Machine-learning estimates, not calculations

[ML-DFT-HSE06] alpha-Al2O3 [R-3c], La on Al's site next to Li on Al's site: binding energy (positive if they attract) (between neutral defects) = 1.46 eV
[ML-predicted DFT-HSE06] HfO2 [P21/c], Lu migration by the interstitial mechanism, monoclinic, charge +3: migration barrier = 2.28 eV
[ML-estimated DFT-HSE06] 4H-SiC, Li_i–N_C center: binding energy (positive if they attract) (between neutral defects) = 1.25 eV